According to ML-r²SCAN+D3, amorphous SiAsSbSeS (atomic ratio Si:As:Sb:Se:S = 13:21:22:9:35) (remark: a learned potential made the glass) has a formation energy of -0.24 eV/atom. At the ML-HSE06 + SOC level, the AlP$_{0.8125}$As$_{0.1875}$/Ga$_{0.25}$Al$_{0.75}$As interface, strained to GaAs (001) (remark: this method failed a lab check) shows a hole barrier from the first layer into the second of -0.42 eV. At the ML-DFT (r2SCAN) level, a film of VN on Ga$_{2}$AsP (110) shows an interface energy of 1.08 J/m². According to ML-DFT (r2SCAN), the Ge_Zn–Zn_Ge double antisite in GeZn (space group Pm-3m) (charge: 0) has an energy to exchange two nearby atoms of 0.34 eV. According to ML-DFT (r2SCAN), the (112) face of HfRh$_{4}$Ga$_{3}$ (space group P4/mmm) has a work function of 4.66 eV. At the ML-r²SCAN+rVV10 with HSE06 band edges level, monolayer ZrSe2 on Mg(10-10) (remark: this method failed a lab check) shows an electron barrier of 0.21 eV. At the ML-r²SCAN+rVV10 level, Sb(0001) on Ga-ended Ti2GaC(0001) (211 MAX structure) (remark: this method failed a lab check) shows a work of separation of 0.82 J/m². According to ML-DFT (r2SCAN), FrGa(SO$_{4}$)$_{2}$ (space group C2/m) has an electron effective mass of 0.56 m_e.